Estimated by a model fitted to DFT

Compound, Theory, Remark, Work of separation [J/m²]
hexagonal Ti(0001)/cubic Mo3Si(100) interface, ML-estimated r2SCAN+rVV10, -, 5.2
delafossite PtCoO2(11-20)/fcc Al(111) interface, ML-estimated r2SCAN+rVV10, -, 3.3
tetragonal TiH2(101)/fcc Cu(100) interface, ML-estimated r2SCAN+rVV10, -, 2.5
orthorhombic BaAg2(112)/rutile IrO2(100) interface, ML-estimated r2SCAN+rVV10, -, 2.7
CsCl-type TbZn(110)/orthorhombic ZrPtGe(001) interface, ML-estimated r2SCAN+rVV10, -, 3.1
tetragonal LaCuOSe(102)/tetragonal PrOCl(001) interface, ML-estimated r2SCAN+rVV10, -, 0.6
rocksaline MgMoN2(10-12)/α-Li3N(10-10) interface, ML-estimated r2SCAN+rVV10, -, 0.9
fcc Pd(111)/hexagonal Ru(10-10) interface, ML-estimated r2SCAN+rVV10, -, 4.7
cubic NbO(100)/trirutile MgSb2O6(100) interface, ML-estimated r2SCAN+rVV10, this method failed a lab check: work of separation, 3.8
tetragonal HfO2(101)/hexagonal CaAgP(10-10) interface, ML-estimated r2SCAN+rVV10, -, 1.1
tetragonal SnF4(001)/orthorhombic KNbO3(100) interface, ML-estimated r2SCAN+rVV10, -, 0.4
rhombohedral NaRhO2(10-14)/rhombohedral SnSb2Te4(0001) interface, ML-estimated r2SCAN+rVV10, -, 0.6
Li(110) on SrO-ended SrTiO3(001) (cubic perovskite structure), ML-estimated r2SCAN+rVV10, this method failed a lab check: a work of adhesion's change between two substrates, 0.9
Cr(110)/Mo2B(101) interface, ML-estimated r2SCAN+rVV10, "this method has passed no lab check, and failed one on pairs that react", 4.3
ε-ZnO2H2(001)/orthorhombic BaBr2(100) interface, ML-estimated r2SCAN+rVV10, -, 0.9
cubic NaCl(100)/cubic Ba2MgWO6(110) interface, ML-estimated r2SCAN+rVV10, -, 0.5
rhombohedral ZnCO3(10-14)/cubic RuSi(100) interface, ML-estimated r2SCAN+rVV10, -, 0.7
Pm-3m LaCd(100) on Fm-3m SrS(100), ML-estimated r2SCAN+rVV10, this method failed a lab check: work of separation, 0.8
orthorhombic PtSi(100)/hexagonal WB2(0001) interface, ML-estimated r2SCAN+rVV10, -, 4.3
rhombohedral Ti5Al2C3(0001)/β-BaCu4S3(010) interface, ML-estimated r2SCAN+rVV10, this method failed a lab check: work of separation, 2.8
Al(111)/Na2O(110) interface, ML-estimated r2SCAN+rVV10, this method failed a lab check: a work of adhesion's change between two substrates, 1.4
monoclinic Ag2SiS3(001)/PbFCl-type BaHBr(001) interface, ML-estimated r2SCAN+rVV10, -, 0.5
Pm-3m TmAu(100) on Pmc21 InGaN2(010) [wurtzite (10-10)], ML-estimated r2SCAN+rVV10, this method failed a lab check: work of separation, 3.2
fcc Al(111)/cubic Ni3Ge(100) interface, ML-estimated r2SCAN+rVV10, -, 5.2
orthorhombic LaFeO3(110)/tetragonal SrCu2O2(100) interface, ML-estimated r2SCAN+rVV10, -, 1.4
hexagonal Cr2AlC(0001)/trigonal La2O3(0001) interface, ML-estimated r2SCAN+rVV10, this method failed a lab check: work of separation, 1.7
tetragonal Cu2HgSiTe4(103)/cubic Xe(110) interface, ML-estimated r2SCAN+rVV10, -, 0.2
trigonal Ti2O(01-11)/cubic NaCl(100) interface, ML-estimated r2SCAN+rVV10, this method failed a lab check: work of separation, 0.4
Cu3Au(111)/HfSiO4(101) interface, ML-estimated r2SCAN+rVV10, this method failed a lab check: a work of adhesion's change between two substrates, 1.1
hexagonal LaGa2(0001)/cubic CoSi2(110) interface, ML-estimated r2SCAN+rVV10, -, 3
orthorhombic Pt2Ge3(100)/orthorhombic CaAg(010) interface, ML-estimated r2SCAN+rVV10, -, 2.2
cubic VN(100)/orthorhombic AuSn4(010) interface, ML-estimated r2SCAN+rVV10, -, 0.8